rhombohedral Sc4Co2Cu in R-3m was studied in ML-DFT-r2SCAN, where its maximum sphere-projected spin moment equals 0.95 μB.
orthorhombic VNiCu2As2 in Pmc21 was studied in ML-DFT-r2SCAN, where its maximum sphere-projected spin moment equals 1.55 μB.
hexagonal UGaAl4 in P-62m was studied in ML-DFT-r2SCAN, where its maximum sphere-projected spin moment equals 2.33 μB.
Within ML-DFT-r2SCAN, tetragonal YCu4Al8Si in I4/mmm is found to have a maximum sphere-projected spin moment of 0.29 μB.
Within ML-DFT-r2SCAN, tetragonal Mn4B2Al2C in P4/mmm is found to have a maximum sphere-projected spin moment of 2.53 μB.
monoclinic NaCoHf2F11 in C2/m was studied in ML-r2SCAN+U, where its maximum sphere-projected spin moment equals 2.68 μB.
orthorhombic ZnTlCrO4 in Imma was studied in ML-r2SCAN+U, where its maximum sphere-projected spin moment equals 2.51 μB.
Within ML-r2SCAN+U+rVV10, monoclinic Tl3CeBr6 in P21/c is found to have a maximum sphere-projected spin moment of 1.16 μB.
Within ML-r2SCAN+rVV10, Cu2CrSe3 in P21/m is found to have a maximum sphere-projected spin moment of 2.77 μB.
Within ML-DFT-r2SCAN, tetragonal NiAs2Ir2Ru in P4/mmm is found to have a maximum sphere-projected spin moment of 0.51 μB.
Within ML-DFT-r2SCAN, tetragonal AlFeGa2 in P4/mmm is found to have a maximum sphere-projected spin moment of 1.67 μB.
triclinic GaCu19SnGeAs7 in P1 was studied in ML-DFT-r2SCAN, where its maximum sphere-projected spin moment equals 0.38 μB.
tetragonal NaMnCoSb2 in I-4m2 was studied in ML-DFT-r2SCAN, where its maximum sphere-projected spin moment equals 3.80 μB.
Within ML-DFT-r2SCAN, tetragonal Y4Co5Al in P4/mmm is found to have a maximum sphere-projected spin moment of 1.43 μB.
tetragonal Rh2CrGa in I4/mmm was studied in ML-DFT-r2SCAN, where its maximum sphere-projected spin moment equals 2.79 μB.
Ni4IrRh10O3 in Immm was studied in ML-DFT-r2SCAN, where its maximum sphere-projected spin moment equals 1.04 μB.
Within ML-r2SCAN+U+rVV10, monoclinic Li2TlCrCl6 in P21/c is found to have a maximum sphere-projected spin moment of 2.76 μB.
rhombohedral SnMoO5 in R-3 was studied in ML-r2SCAN+rVV10, where its maximum sphere-projected spin moment equals 0.66 μB.
orthorhombic CsLuMnSe3 in Cmcm was studied in ML-r2SCAN+rVV10, where its maximum sphere-projected spin moment equals 4.12 μB.
Within ML-r2SCAN+U, SnCeI4 in C2/c is found to have a maximum sphere-projected spin moment of 1.20 μB.
Within ML-DFT-r2SCAN, tetragonal SrNi2Ga2 in I4/mmm is found to have a maximum sphere-projected spin moment of 0.33 μB.
orthorhombic Sc2MoO6 in Pbcn was studied in ML-r2SCAN+U, where its maximum sphere-projected spin moment equals 0.78 μB.
Within ML-r2SCAN+U, monoclinic CuSbAsO6 in C2/c is found to have a maximum sphere-projected spin moment of 0.79 μB.
monoclinic Fe2Co3Ni6Pt in P21/m was studied in ML-DFT-r2SCAN, where its maximum sphere-projected spin moment equals 2.98 μB.
Within ML-DFT-r2SCAN, cubic ScWOs4 in F-43m is found to have a maximum sphere-projected spin moment of 0.47 μB.
Ni2O2F in C2/c was studied in ML-DFT-r2SCAN, where its maximum sphere-projected spin moment equals 1.50 μB.
rhombohedral Sc2MnAs3 in R-3m was studied in ML-DFT-r2SCAN, where its maximum sphere-projected spin moment equals 3.66 μB.
Within ML-r2SCAN+U, monoclinic Ni2TiTeO6 in P21/c is found to have a maximum sphere-projected spin moment of 1.68 μB.
tetragonal MnNi3Pt2 in P4mm was studied in ML-DFT-r2SCAN, where its maximum sphere-projected spin moment equals 3.75 μB.
Within ML-DFT-r2SCAN, tetragonal Zr10MnSb5 in I422 is found to have a maximum sphere-projected spin moment of 3.60 μB.
Ta3FeSb in P-62m was studied in ML-DFT-r2SCAN, where its maximum sphere-projected spin moment equals 1.19 μB.
Within ML-DFT-r2SCAN, tetragonal NiPt5Sb in P4/mmm is found to have a maximum sphere-projected spin moment of 1.20 μB.